Estimates for ideal, clean interfaces

ML-predicted r²SCAN+rVV10 predicts that AlB2(10-12) [P6/mmm] grown on Cu2CdSiTe4(110) [I-42m] (remark: this method failed a lab check: work of separation) has a work of separation per unit area of 1.1 J/m2.
ML-predicted r²SCAN+rVV10 predicts that BaS(100) [Fm-3m] grown on Sc2O3(100) [Ia-3] has a work of separation per unit area of 1.2 J/m2.
ML-predicted r²SCAN+rVV10 predicts that Ba3V2O8(0001) [R-3m] grown on SiS2(100) [Ibam] has a work of separation per unit area of 0.2 J/m2.
ML-predicted r²SCAN+rVV10 predicts that P42/mnm SnO2(100) on Pm-3m Ca3BiN(100) has a work of separation per unit area of 1.7 J/m2.
ML-predicted r²SCAN+rVV10 predicts that HoHg(100) [Pm-3m] grown on PbClF(001) [P4/nmm] (remark: this method failed a lab check: work of separation) has a work of separation per unit area of 1.6 J/m2.
ML-predicted r²SCAN+rVV10 gives Tl(0001) on Nb2O5(100) (B-type pentoxide structure) (remark: this method failed a lab check: a work of adhesion's change between two substrates) an interface separation energy of 0.5 J/m2.
ML-predicted r²SCAN+rVV10 gives PtAl(110) [P213] grown on AlF3(10-14) [R-3c] (remark: this method failed a lab check: work of separation) a work of separation per unit area of 1.3 J/m2.
ML-predicted r²SCAN+rVV10 predicts that Pd2Si(11-21) [P-62m] grown on Tc(10-11) [P63/mmc] has a work of separation per unit area of 4.2 J/m2.
ML-predicted r²SCAN+rVV10 predicts that P42/mnm Bi2MgO6(100) on Fm-3m Xe(100) has a work of separation per unit area of 0.2 J/m2.
ML-predicted r²SCAN+rVV10 gives Pt(100) [Fm-3m] grown on Cu6Sn5(001) [C2/c] a work of separation per unit area of 3.7 J/m2.
ML-predicted r²SCAN+rVV10 gives CoSn2(100) [I4/mcm] grown on CuGaS2(103) [I-42d] (remark: this method failed a lab check: work of separation) a work of separation per unit area of 1.1 J/m2.
ML-predicted r²SCAN+rVV10 predicts that Ti3AlC(100) [Pm-3m] grown on Cu3TaSe4(100) [P-43m] (remark: this method failed a lab check: work of separation) has a work of separation per unit area of 1.5 J/m2.
ML-predicted r²SCAN+rVV10 predicts that MoN(10-10) [P63mc] grown on CrB4(100) [Pnnm] has a work of separation per unit area of 5.2 J/m2.
ML-predicted r²SCAN+rVV10 predicts that AlB2(10-11) [P6/mmm] grown on KrF2(101) [I4/mmm] (remark: this method failed a lab check: work of separation) has a work of separation per unit area of 4.6 J/m2.
ML-predicted r²SCAN+rVV10 predicts that LaH2(110) [Fm-3m] grown on NaInSe2(01-12) [R-3m] (remark: this method failed a lab check: work of separation) has a work of separation per unit area of 1.8 J/m2.
ML-predicted r²SCAN+rVV10 predicts that RuAl(111) [Pm-3m] grown on Al(111) [Fm-3m] has a work of separation per unit area of 5.2 J/m2.
ML-predicted r²SCAN+rVV10 predicts that LiF(100) [Fm-3m] grown on KMgH3(100) [Pm-3m] has a work of separation per unit area of 0.2 J/m2.
ML-predicted r²SCAN+rVV10 gives Ag2F(10-10) [P-3m1] grown on NaCl(110) [Fm-3m] (remark: this method failed a lab check: work of separation) a work of separation per unit area of 1 J/m2.
ML-predicted r²SCAN+rVV10 predicts that Mg(0001) on VC(001) (rock salt structure) (remark: this method has passed no lab check, and failed one on pairs that react) has an interface separation energy of 1.9 J/m2.
ML-predicted r²SCAN+rVV10 gives AuSn(0001) [P63/mmc] grown on Re(10-11) [P63/mmc] a work of separation per unit area of 3.3 J/m2.
ML-predicted r²SCAN+rVV10 predicts that Sn(110) [I41/amd] grown on ZnSe(100) [F-43m] (remark: this method failed a lab check: work of separation) has a work of separation per unit area of 0.8 J/m2.
ML-predicted r²SCAN+rVV10 gives Pm-3m VTc(110) on Pca21 ZrO2(100) (remark: this method failed a lab check: work of separation) a work of separation per unit area of 2.3 J/m2.
ML-predicted r²SCAN+rVV10 predicts that TbAs(100) [Fm-3m] grown on ZnSnP2(100) [I-42d] (remark: this method failed a lab check: work of separation) has a work of separation per unit area of 0.7 J/m2.
ML-predicted r²SCAN+rVV10 predicts that Dy(0001) [P63/mmc] grown on PrMg(110) [Pm-3m] has a work of separation per unit area of 2 J/m2.
ML-predicted r²SCAN+rVV10 gives HfB2(0001) [P6/mmm] grown on Th(111) [Fm-3m] a work of separation per unit area of 4.6 J/m2.
ML-predicted r²SCAN+rVV10 gives Ni3P(110) [I-4] grown on Si(110) [Fd-3m] (remark: this method failed a lab check: work of separation) a work of separation per unit area of 2.6 J/m2.
ML-predicted r²SCAN+rVV10 gives V(110) in contact with N-terminated Ta2N(−12−11) (ε-Fe2N type) (remark: this method has passed no lab check, and failed one on pairs that react) an interface separation energy of 4.7 J/m2.
ML-predicted r²SCAN+rVV10 predicts that Zn(0001) in contact with SnO2-terminated BaSnO3(001) (cubic perovskite type) (remark: this method failed a lab check: a work of adhesion's change between two substrates) has an interface separation energy of 1.1 J/m2.
ML-predicted r²SCAN+rVV10 predicts that TiAl(101) on CeO2(111) (fluorite structure) (remark: this method failed a lab check: a work of adhesion's change between two substrates) has an interface separation energy of 2.8 J/m2.
ML-predicted r²SCAN+rVV10 predicts that ZrH2(101) [I4/mmm] grown on IrAs3(100) [Im-3] (remark: this method failed a lab check: work of separation) has a work of separation per unit area of 1.8 J/m2.
ML-predicted r²SCAN+rVV10 predicts that P4/mmm TiAl(001) on I-4 ZnGa2Se4(100) (remark: this method failed a lab check: work of separation) has a work of separation per unit area of 2.5 J/m2.
ML-predicted r²SCAN+rVV10 gives Pnma ZrGe(001) on P-4m2 AlInP2(112) [zincblende (110)] (remark: this method failed a lab check: work of separation) a work of separation per unit area of 1.3 J/m2.